gallium phosphide (110)/silver chloride (110) stack by ML-r2SCAN+rVV10 (remark: this method failed a lab check) => work of separation 1.18 J/m²
In2AsP(001) with a NbZn3 overlayer by ML-DFT (r2SCAN) => interface energy 0.73 J/m²
amorphous Si55Ge25Y20 oxide by ML-r2SCAN+rVV10 (remark: a learned potential made the glass) => density 3.29 g/cm³
strontium diazenide (No. 15) by ML-DFT (r2SCAN) => phonon-limited resistivity at 300 K 44.0 μΩ cm
amorphous Ge20Sb24Se31Te25 by ML-r2SCAN with HSE06's shift (remark: a learned potential made the glass; this method failed a lab check) => estimated Tauc gap 0.84 eV
YTa2Bi2 (I4/mmm) by ML-DFT (r2SCAN) => formation energy -0.15 eV per atom
amorphous Ir65W20Sn15 oxide by ML-r2SCAN+rVV10 (remark: a learned potential made the glass) => formation energy -1.63 eV/atom
LiLa5Cr4P6O30 (No. 147) by ML-r2SCAN+U => estimated band gap 2.34 eV
Sn4H8Cl2MoO3 (No. 15) by ML-r2SCAN+rVV10 => formation energy -0.69 eV per atom
ZrAlH3 (011) surface (No. 63) by an ML model of the study of adsorption in HSE06 (starting from r2SCAN's structures) => adsorption energy of O by HSE06 -1.48 eV
Ni12GeAs3 (No. 123) by ML-DFT (r2SCAN) => formation energy -0.16 eV per atom
R-3 ScCl3(0001) on Fd-3m CoCr2O4(111) by ML-r2SCAN+rVV10 with HSE06 band edges => valence offset (film less substrate) -2.64 eV